Mg4Al8Ga6Ni (Pm)
functional: ML-DFT (PBEsol)
electron-phonon resistivity at 300 K: 16.9 μΩ cm

Co2N (Cmmm)
functional: ML-DFT (r2SCAN)
electron-phonon resistivity at 300 K: 45.2 μΩ cm

MoScGa2 (I4/mmm)
functional: ML-DFT (r2SCAN)
electron-phonon resistivity at 300 K: 19.4 μΩ cm

Y2MnFe7B4 (R3m)
functional: ML-DFT (PBEsol)
electron-phonon resistivity at 300 K: 76 μΩ cm

CuMgCrTe3 (P6_3mc)
functional: ML-DFT (r2SCAN)
electron-phonon resistivity at 300 K: 93 μΩ cm

Ba3As7B2 (R-3m)
functional: ML-DFT (PBEsol)
electron-phonon resistivity at 300 K: 71 μΩ cm

Ti6Mn13Nb4Co3Sb3Rh3 (P1)
functional: ML-DFT (PBEsol)
electron-phonon resistivity at 300 K: 145 μΩ cm

PdZnP (Amm2)
functional: ML-DFT (r2SCAN)
electron-phonon resistivity at 300 K: 53 μΩ cm

Hf3MoC4 (P-6m2)
functional: ML-DFT (r2SCAN)
electron-phonon resistivity at 300 K: 42.1 μΩ cm

Tb5MgTe5 (C2/m)
functional: ML-DFT (r2SCAN)
electron-phonon resistivity at 300 K: 63 μΩ cm

PuZn12 (I4/mmm)
functional: ML-DFT (r2SCAN)
electron-phonon resistivity at 300 K: 21.9 μΩ cm

Hf7Sc8As8Ir (P4/nmm)
functional: ML-PBEsol+SOC
electron-phonon resistivity at 300 K: 46.1 μΩ cm